Q: What does ML-r2SCAN+rVV10 with HSE06 band edges give for the Ti(101̄1)–ML GaTe interface (remark: this method failed a lab check)?
A: The electron barrier is 0.97 eV.

Q: What does ML-r2SCAN+rVV10 with HSE06 band edges give for the ZrC(100)–ML SnS interface (remark: this method failed a lab check)?
A: The electron barrier is 1.19 eV.

Q: What does ML-r2SCAN+rVV10 with HSE06 band edges give for the Sn(101)–ML WSi₂N₄ interface (remark: this method failed a lab check)?
A: The electron barrier is 1.09 eV.

Task: estimate the ML-r2SCAN+rVV10 with HSE06 band edges result for the Ti₂CCl₂–ML MoTe₂ interface (remark: this method failed a lab check).
Answer: electron barrier 0.96 eV

Q: What does ML-r2SCAN+rVV10 with HSE06 band edges give for the VTe₂–ML MoSSe (S side down) interface (remark: this method failed a lab check)?
A: The electron barrier is 0.53 eV.

Q: What does ML-r2SCAN+rVV10 with HSE06 band edges give for the Ru(101̄0)–ML α-In₂Se₃ (octahedral In down) interface (remark: this method failed a lab check)?
A: The electron barrier is -0.04 eV.

Q: What does ML-r2SCAN+rVV10 with HSE06 band edges give for the PdTe₂–ML MoTe₂ interface (remark: this method failed a lab check)?
A: The electron barrier is 0.84 eV.

Q: What does ML-r2SCAN+rVV10 with HSE06 band edges give for the Ir(100)–ML Bi₂Te₃ interface (remark: this method failed a lab check)?
A: The electron barrier is -0.50 eV.

Task: estimate the ML-r2SCAN+rVV10 with HSE06 band edges result for monolayer GaTe on CuZn(110) (remark: this method failed a lab check).
Answer: electron barrier 0.58 eV

Task: estimate the ML-r2SCAN+rVV10 with HSE06 band edges result for the Zn(0001)–ML BiOCl interface (remark: this method failed a lab check).
Answer: electron barrier -0.23 eV

Q: What does ML-r2SCAN+rVV10 with HSE06 band edges give for the Tl(101̄0)–ML h-BN interface (remark: this method failed a lab check)?
A: The electron barrier is 2.29 eV.

Task: estimate the ML-r2SCAN+rVV10 with HSE06 band edges result for the RuO₂(110)–ML WSi₂N₄ interface (remark: this method failed a lab check).
Answer: electron barrier 2.06 eV

Task: estimate the ML-r2SCAN+rVV10 with HSE06 band edges result for monolayer Bi2Te3 on HfSiS (remark: this method failed a lab check).
Answer: electron barrier -0.31 eV

Q: What does ML-r2SCAN+rVV10 with HSE06 band edges give for the Mo(100)–ML MoSe₂ interface (remark: this method failed a lab check)?
A: The electron barrier is 0.75 eV.

Task: estimate the ML-r2SCAN+rVV10 with HSE06 band edges result for the Pd(110)–ML ZrNCl interface (remark: this method failed a lab check).
Answer: electron barrier 0.14 eV

Task: estimate the ML-r2SCAN+rVV10 with HSE06 band edges result for the Cu₃Au(111)–ML MoSSe (S side down) interface (remark: this method failed a lab check).
Answer: electron barrier 0.39 eV